Surrogate-model predictions

Vacancy-assisted diffusion of substitutional O on Ti sites in titanium nitride was studied in ML-r2SCAN, where its migration barrier equals 4.12 eV.
Within estimated HSE06, C_i-Si_C in cubic carbon (Fd-3m) (remark: shallow levels aren't counted) is found to have a transition level above valence band (0/-1) of 3.33 eV.
Within ML-estimated HSE06, K_i-Cu_i in α-quartz silica (P3221) (remark: shallow levels aren't counted) is found to have a transition level above valence band (0/-2) of 7.54 eV.
C_As-Al_Ga in gallium arsenide was studied in ML-estimated HSE06, where its binding energy (positive if they attract) (Al_Ga(0) + C_As(-1) → Al_Ga–C_As(-1)) equals 0.07 eV.
Within ML-HSE06, Be on Si's site next to P on Si's site in Si2N2O (Cmc21) is found to have a binding energy (positive if they attract) (Be_Si(0) + P_Si(+1) → Be_Si–P_Si(+1)) of 0.55 eV.
Be_i migration in rhombohedral yttrium oxyfluoride (doubly positive) was studied in surrogate r2SCAN, where its migration barrier equals 1.36 eV.
Within ML-HSE06, S on O's site next to interstitial Mn in β-Ga2O3 (C2/m) (remark: shallow levels aren't counted) is found to have a transition level above valence band (+3/+2) of 1.43 eV.
Within ML-predicted HSE06, S_O-C_Zr in zircon-type ZrSiO4 is found to have a binding energy (positive if they attract) (Fermi level at the valence band's top) of 2.43 eV.
Within ML-estimated HSE06, S_Se-Mg_W in 2H-tungsten diselenide (P63/mmc) is found to have a binding energy (positive if they attract) (Mg_W(-2) + S_Se(0) → Mg_W–S_Se(-2)) of 0.27 eV.
Within ML-HSE06, In on Hf's site next to Y on Hf's site in monoclinic HfO2 (P21/c) (remark: shallow levels aren't counted) is found to have a transition level below conduction band (+1/0) of 5.41 eV.
Ga_i-Be_Ga in gallium nitride was studied in ML-predicted HSE06, where its binding energy (positive if they attract) (Be_Ga(-1) + Ga_i(+1) → Be_Ga–Ga_i(0)) equals 2.3 eV.
Be on In's site next to a vacancy of O in bixbyite In2O3 (Ia-3) was studied in ML-predicted HSE06, where its binding energy (positive if they attract) (Be_In(-1) + v_O(+2) → Be_In–v_O(+1)) equals 1.74 eV.